Neural-network predictions for materials that may not exist.

Calculations on a (1 0 1)-oriented surface of GaIrCa [Pnma] with ML-RPBE yield an E_ad of O using RPBE of -0.66 eV.